Estimates for ideal, clean interfaces

Within estimated r2SCAN+rVV10, rubidium sulfide (110) covered by Pd7Se2(001) (remark: this method failed a lab check: work of separation) is found to have a work of interfacial separation of 0.9 J/m2.

monoclinic alumina(100) covered by magnesium germanium arsenide (100) was studied in estimated r2SCAN+rVV10, where its work of interfacial separation equals 0.5 J/m2.

boron subarsenide (0001) covered by LaPd3(111) was studied in estimated r2SCAN+rVV10 (remark: this method failed a lab check: work of separation), where its work of interfacial separation equals 3.1 J/m2.

SmSF(001) covered by lutetium pyrosilicate (110) was studied in estimated r2SCAN+rVV10, where its work of interfacial separation equals 0.7 J/m2.

CuAu(101) covered by silver(100) was studied in estimated r2SCAN+rVV10, where its work of interfacial separation equals 2.3 J/m2.

cubic germanium telluride (100) covered by palladium monosilicide (011) was studied in estimated r2SCAN+rVV10 (remark: this method failed a lab check: work of separation), where its work of interfacial separation equals 1.1 J/m2.

Within estimated r2SCAN+rVV10, C2 Ni5Ge3(100) on F-43m BP(110) (remark: this method failed a lab check: work of separation) is found to have a work of interfacial separation of 2.5 J/m2.

Within estimated r2SCAN+rVV10, Pnma Ni3B(010) on Pm-3m Ni3Ge(111) is found to have a work of interfacial separation of 4.5 J/m2.

Within estimated r2SCAN+rVV10, I4/mcm Ni2B(101) on Fm-3m YSe(100) is found to have a work of interfacial separation of 2.5 J/m2.

potassium zinc fluoride (110) covered by ZrRu(111) was studied in estimated r2SCAN+rVV10 (remark: this method failed a lab check: work of separation), where its work of interfacial separation equals 1.9 J/m2.

Within estimated r2SCAN+rVV10, LiPb(11-20) covered by palladium monogermanide (111) is found to have a work of interfacial separation of 1.6 J/m2.

Within estimated r2SCAN+rVV10, Ca2Ga2O5(010) covered by HoTl(110) (remark: this method failed a lab check: work of separation) is found to have a work of interfacial separation of 2.5 J/m2.

lithium peroxide (10-12) covered by Ba3P4(100) was studied in estimated r2SCAN+rVV10, where its work of interfacial separation equals 2 J/m2.

TmIn3(110) covered by copper(111) was studied in estimated r2SCAN+rVV10, where its work of interfacial separation equals 2.3 J/m2.

Within estimated r2SCAN+rVV10, R-3m Bi(01-12) on C2/m BaBiO3(10-1) (remark: this method failed a lab check: work of separation) is found to have a work of interfacial separation of 0.9 J/m2.

Within estimated r2SCAN+rVV10, zirconium monotelluride (11-20) covered by aluminum(100) is found to have a work of interfacial separation of 1.5 J/m2.

copper(111) covered by platinum silicide (100) was studied in estimated r2SCAN+rVV10, where its work of interfacial separation equals 3.1 J/m2.

Within estimated r2SCAN+rVV10, tellurium dioxide (101) covered by ruthenium(0001) (remark: this method failed a lab check: work of separation) is found to have a work of interfacial separation of 1.4 J/m2.

Within estimated r2SCAN+rVV10, P21212 Pd7Se4(010) on Im-3m W(110) is found to have a work of interfacial separation of 3.4 J/m2.

the nickel(111)/Si-ended 312 MAX-type titanium silicon carbide (0001) interface was studied in estimated r2SCAN+rVV10 (remark: this method has passed no lab check, and failed one on pairs that react), where its work of separation (WoS) equals 4.8 J/m2.

Within estimated r2SCAN+rVV10, the gold(111)/rock salt-type sodium chloride (001) interface (remark: this method failed a lab check: a work of adhesion's change between two substrates) is found to have a work of separation (WoS) of 0.4 J/m2.

zinc antimonate (100) covered by cubic tantalum nitride (100) was studied in estimated r2SCAN+rVV10 (remark: this method failed a lab check: work of separation), where its work of interfacial separation equals 3.3 J/m2.

the strontium(001)/ζ-Fe2N-type dimolybdenum carbide (101) interface was studied in estimated r2SCAN+rVV10 (remark: this method has passed no lab check, and failed one on pairs that react), where its work of separation (WoS) equals 1.9 J/m2.

Within estimated r2SCAN+rVV10, ScNi2(100) covered by LiPb(10-11) is found to have a work of interfacial separation of 2.2 J/m2.

the potassium(110)/MnP-type platinum silicide (111) interface was studied in estimated r2SCAN+rVV10 (remark: this method has passed no lab check, and failed one on pairs that react), where its work of separation (WoS) equals 1.3 J/m2.

yttrium sesquicarbide (100) covered by YbIn(100) was studied in estimated r2SCAN+rVV10, where its work of interfacial separation equals 2.4 J/m2.

Within estimated r2SCAN+rVV10, discandium carbide (0001) covered by sodium(111) is found to have a work of interfacial separation of 1.1 J/m2.

Within estimated r2SCAN+rVV10, MgPdF6(0001) covered by HfIr3(111) (remark: this method failed a lab check: work of separation) is found to have a work of interfacial separation of 3.8 J/m2.

Within estimated r2SCAN+rVV10, Cs2PtC2(10-10) covered by magnesium orthogermanate (111) is found to have a work of interfacial separation of 0.8 J/m2.

Within estimated r2SCAN+rVV10, zinc selenide (111)B covered by YGe(001) (remark: this method failed a lab check: work of separation) is found to have a work of interfacial separation of 1.5 J/m2.

Within estimated r2SCAN+rVV10, aluminum fluoride (10-11) covered by SrTl(111) (remark: this method failed a lab check: work of separation) is found to have a work of interfacial separation of 0.9 J/m2.

In(101) on YB-ended YB2(11−21) (aluminium diboride structure) was studied in estimated r2SCAN+rVV10 (remark: this method has passed no lab check, and failed one on pairs that react), where its work of separation (WoS) equals 1.5 J/m2.